# Neural-network predictions for real and hypothetical materials

With ML-r2SCAN on a learned potential's paths, we obtain for O vacancy diffusion in BeTiO3 (beryllium titanium oxide) (space group #221) (ion charge: -2, path: the easiest) a diffusion energy barrier of 0.78 eV.
Calculations on intermetallic TiCu4ZnAl2 (space group #123) with ML-r2SCAN yield a bulk modulus B0 of 142 GPa.
Calculations on crystalline IrNb/amorphous Al2O3 with ML-r2SCAN (remark: a learned potential made the glass; this method failed a lab check) yield an effective work function of 4.39 eV.
Calculations on a neutral Ag vacancy in Ag2SiTeS2 (space group Cmc21) (Ag-rich) with ML-r2SCAN+rVV10 yield an energy of formation of 0.54 eV.
Calculations on substitutional Pr on the Cd site (PrCd) in Cd3SiO5 (space group #129) (defect formation energy minimized over growth conditions) with ML-r2SCAN with HSE06 band edges (remark: further charges may be stable) yield a formation energy for EF in the middle of the band gap of -1.06 eV.
With an ML model of the study of adsorption in HSE06+D4 (starting from r2SCAN+rVV10's structures), we obtain for a (210) slab of Ni2Fe3Si (nickel iron silicide) (space group #227) a S* adsorption energy ΔE_ads (hybrid DFT, HSE06+D4) of -2.64 eV.
With ML-r2SCAN+rVV10 with HSE06 band edges, we obtain for tetragonal Ba3SiO5 (110) on hexagonal WSe2 (0001) a valence band step from the substrate to the film of -0.33 eV.
Calculations on K7Sc2Ti14AgCl48 (space group #12) with ML-r2SCAN+U+rVV10 yield a predicted bandgap of 1.22 eV.
Calculations on a cubic TmMg (100)/kesterite Cu2ZnSnS4 (100) junction with ML-r2SCAN+rVV10 (remark: this method failed a lab check) yield an ideal work of separation (W_sep) of 4.04 J/m².
Calculations on P63/mmc TaS2(0001) on P42/mnm GeO2(100) with ML-r2SCAN+rVV10 with HSE06 band edges (remark: this method failed a lab check) yield an n-SBH of 0.59 eV.
Calculations on Lu4Zr3O12 (space group P-1) with ML-r2SCAN yield a hole effective mass of 6.7 m_0.
With ML-r2SCAN with HSE06 band edges, we obtain for Y on Sc's site in Sc12Al3InO24 (space group P-42m) (in the growth that favours it most) (remark: further charges may be stable) a formation energy for EF in the middle of the band gap of 0.45 eV.
With ML-r2SCAN+rVV10, we obtain for Sr2Ge2Se5 (space group P21/c) a bulk modulus B0 of 35.3 GPa.
Calculations on a (100)-oriented RbNbB2O6 surface (space group #33) with ML-r2SCAN yield an ionisation energy of 6.43 eV.
With ML-r2SCAN+rVV10 with HSE06 band edges, we obtain for the Co (0001)–Li2O (110) interface an n-SBH of 3.47 eV.
Calculations on H in an interstitial position (H_i) in Ga4SnSb2Te (space group #121) with an ML model of the study of a defect (r2SCAN+rVV10, against HSE06's band edges) (remark: further charges may be stable) yield a defect formation energy for a midgap Fermi level, minimized over the allowed atomic chemical potentials of 1.76 eV.